Output of a DFT surrogate (not calculations)

ML-PBEsol gives Mo3BeZn5 (space group R32) an intrinsic resistivity at 300 K of 35.1 μΩ·cm.
ML-r2SCAN gives ScRhGa3 (space group Pnma) a compression modulus of 114 GPa.
ML-r2SCAN+rVV10 with HSE06 band edges predicts that V(110) on CdF2(111) (fluorite structure) has an electron injection barrier of 0.17 eV.
ML-r2SCAN predicts that YI₃ (space group R3̄c, no. 167) has a shear modulus G of 7.4 GPa.
ML-r2SCAN gives DyPdAs (space group F4̄3m, no. 216) a valence-band hole effective mass of 0.234 mₑ.
ML-r2SCAN+rVV10 with HSE06 band edges predicts that zinc(0001) on a strontium metatantalate (101) substrate (remark: this method failed a lab check) has an electron injection barrier of 1.11 eV.
ML-r2SCAN predicts that amorphous SiO₂/HfO₂ with a mixed-oxide dipole layer (75% Ac, 25% B) (remark: a learned potential made the glass; this method failed a lab check; the HfO2 is largely crystalline) has a threshold-voltage change (ΔVTH) of -0.541 V.
ML-r2SCAN gives a Pd₂NbGa(112) slab (space group I4/mmm, no. 139) a *H₂O adsorption energy ΔE from r2SCAN of -0.85 eV.
ML-r2SCAN+rVV10 predicts that Ba6Rh2AsCl3 (space group C2/m) has an electron effective mass of 1.23 mₑ.
ML-PBEsol gives LiTi6N7 (space group R-3) a predicted band gap Eg of 0.00 eV.
ML-r2SCAN with HSE06 band edges gives an YPt₂/Cd₂SeTe(001) stack (remark: this method failed a lab check) an electron injection barrier of -0.18 eV.
ML-r2SCAN gives Ti₂CoAl (space group P4/mmm, no. 123) a predicted band gap Eg of 0.00 eV.
ML-r2SCAN+rVV10 predicts that C₁₈H₈BrClF₂O₃ (space group P1̄, no. 2) has a valence-band hole effective mass of 8.1 mₑ.
ML-r2SCAN+rVV10 gives Ca₃Ce₂ThP₆ (space group C2/m, no. 12) an electron effective mass of 23.3 mₑ.
ML-r2SCAN+rVV10 predicts that the (010) surface of Cd2ZnSe3 (space group Cc) has an ionization potential of 5.99 eV.
ML-RPBE predicts that a Ti₂InN MAX phase(101̄0) slab has a nitrogen adsorption energy calculated with the RPBE functional of -0.89 eV.
ML-r2SCAN+rVV10 with HSE06 band edges gives the ML MoSi₂N₄/hafnium nitride (100) interface (remark: this method failed a lab check) an electron injection barrier of -0.15 eV.
ML-r2SCAN predicts that Zn2Ga2SiPtC4N8 (space group C2/c) has an ε(0) of 7.0.
ML-r2SCAN with hybrid band edges predicts that the lanthanum oxide/indium antimonide interface (remark: a learned potential made the glass; this method failed a lab check) has an electron barrier height of 3.17 eV.
ML-r2SCAN gives Ru₃Rh in contact with alumina (remark: a learned potential made the glass; this method failed a lab check) an effective gate work function φm,eff of 4.60 eV.
ML-r2SCAN+rVV10 gives amorphous 54.4SiO₂–18.3Nb₂O₅–27.2TiO₂ (mol%) (remark: a learned potential made the glass) a formation energy relative to the pure elements of -2.98 eV atom⁻¹.
an ML model of a learned potential gives amorphous As19Ge24S57 a dens. of 2.95 g/cm^3.
ML-r2SCAN gives LaBiF₆ (space group Fm3̄m, no. 225) a valence-band hole effective mass of 1.19 mₑ.
ML-r2SCAN+rVV10 with HSE06 band edges gives P on the S site (PS) in BS (space group R3̄m, no. 166) (optimal growth conditions for forming the defect) (remark: further charges may be stable) an energy of defect formation with the Fermi level at the gap centre of 0.72 eV.